Machine-learning estimates, not calculations

formula, functional, remark, work of separation W_sep [J m-2]
HfTe₃(001)/Co₂MnGe(110) junction, surrogate r2SCAN+rVV10, -, 1.8
RbHoO₂(0001)/MgF₂(100) junction, surrogate r2SCAN+rVV10, -, 0.17
Cmcm FeAl6(111) on I41/a CaMoO4(112), surrogate r2SCAN+rVV10, this method failed a lab check: work of separation, 1.12
Cs(100)/CoPt(001) junction, surrogate r2SCAN+rVV10, -, 1.33
cubic La(111)/PdSi(011) junction, surrogate r2SCAN+rVV10, -, 2.9
HfB₂(112̄0)/AlGa₃N₄(010) [wurtzite (11-20)] junction, surrogate r2SCAN+rVV10, this method failed a lab check: work of separation, 2.79
Sc₂O₂S(0001)/LaYO₃(100) junction, surrogate r2SCAN+rVV10, -, 1.3
PbTe(110)/TiO₂(110) (P4₂/mnm) junction, surrogate r2SCAN+rVV10, -, 0.6
MgAu(110)/V₃Si(110) junction, surrogate r2SCAN+rVV10, -, 2.97
NiSi₂(111)/V₃Ge(111) junction, surrogate r2SCAN+rVV10, -, 4.1
Pt(111)/BaCl₂(100) junction, surrogate r2SCAN+rVV10, this method failed a lab check: work of separation, 0.73
Pm-3m CoGa(111) on C2/c Ta2O5(110), surrogate r2SCAN+rVV10, this method failed a lab check: work of separation, 1.72
Pt(111)/NiMnSb(111) junction, surrogate r2SCAN+rVV10, -, 4.43
Ca(100)/SrWO₄(101) junction, surrogate r2SCAN+rVV10, this method failed a lab check: work of separation, 0.81
P6/mmm LaGa2(0001) on I-42d SiO2(101), surrogate r2SCAN+rVV10, this method failed a lab check: work of separation, 2.88
monoclinic MoO₂(100)/SrSb₂O₆(101̄1) junction, surrogate r2SCAN+rVV10, this method failed a lab check: work of separation, 2.1
ZrTe₅(010)/Ag₂SiS₃(101̄) junction, surrogate r2SCAN+rVV10, this method failed a lab check: work of separation, 0.23
Cr₃C₂(001)/LiAlGe(110) junction, surrogate r2SCAN+rVV10, this method failed a lab check: work of separation, 2.66
CaAgP(101̄0)/PtS(100) junction, surrogate r2SCAN+rVV10, -, 2.12
Tl(0001) on top of W₅Si₃(101) (W5Si3 structure), surrogate r2SCAN+rVV10, "this method has passed no lab check, and failed one on pairs that react", 1.7
MoC(112̄0)/ZrSe₃(001) junction, surrogate r2SCAN+rVV10, this method failed a lab check: work of separation, 1.4
I41/amd WB(001) on Pm-3m Ti3AlC(100), surrogate r2SCAN+rVV10, -, 4.15
BaNb₇O₉(001)/CrB(111) junction, surrogate r2SCAN+rVV10, -, 1.79
Ti₆Ge₅(010)/MnPd(110) junction, surrogate r2SCAN+rVV10, -, 3.06